Calculated results with some random noise added

[approximate HSE06] AlN, (B_Al + Mg_Al) complex: transition level above valence band (+1/0) = 0.15 eV
[approximate HSE06] cubic Y2O3 (Ia-3), Ca on Y's site next to Zr on Y's site: transition level above valence band (-1/-2) = 5.61 eV
[approximate HSE06] HfZrO₄ (Pc), (F_O + Ga_Hf) complex, modeled as an ordered alloy: transition level above valence band (+1/0) = 0.83 eV
[approximate HSE06] GaAs, (Si_Ga + Sn_Ga) complex (remark: at or just beyond a band edge in HSE06): transition level above valence band (+2/+1) = 1.51 eV
[approximate HSE06] InGaZnO₄ (P2/m), (Ga_Zn + W_In) complex, modeled as an ordered alloy: transition level above valence band (+3/+2) = 2.27 eV
[approximate HSE06] 4H-SiC (P63mc), F on C's site next to Ti on Si's site: transition level above valence band (+1/0) = 2.27 eV
[approximate HSE06] alpha-Al₂O₃, (N_O + V_Al) complex (remark: N_O–v_Al(-4) may not be converged; N_O–v_Al can rearrange into a lower defect): transition level above valence band (-3/-4) = 4.71 eV
[approximate HSE06] monoclinic ZrO2 (P21/c), La on Zr's site next to Nb on Zr's site (remark: the host may rearrange around La_Zr–Nb_Zr(+2)): transition level above valence band (+2/+1) = 0.15 eV